YTeF in P21/c, interchange of one F atom and one Te atom, charge: 0 by ML-DFT (r2SCAN) -> formation energy of a close antisite pair 2.68 eV
Sr2GeO4 in I4/mmm, Ge and Sr on each other's sites, charge: 0 by ML-DFT (r2SCAN) -> formation energy of a close antisite pair 6.67 eV
YTaC2 in Pnma, interchange of one Ta atom and one Y atom, charge: 0 by ML-DFT (r2SCAN) -> formation energy of a close antisite pair 2.94 eV
PtAsS in P213, interchange of one Pt atom and one As atom, charge: 0 by ML-DFT (r2SCAN) -> formation energy of a close antisite pair 2.31 eV
Ca2CoNi3Ge4 in P-4m2, interchange of one Ge atom and one Ca atom, charge: 0 by ML-DFT (r2SCAN) -> formation energy of a close antisite pair 3.04 eV
ScHfGa3 in Cmcm, interchange of one Sc atom and one Ga atom, charge: 0 by ML-DFT (r2SCAN) -> formation energy of a close antisite pair 2.45 eV
ZnLu2O4 in C2/m, interchange of one Lu atom and one Zn atom, charge: 0 by ML-r²SCAN+rVV10 -> formation energy of a close antisite pair 1.85 eV
NiRh2S4 in Fd-3m, Rh and Ni on each other's sites, charge: 0 by ML-DFT (r2SCAN) -> formation energy of a close antisite pair 0.66 eV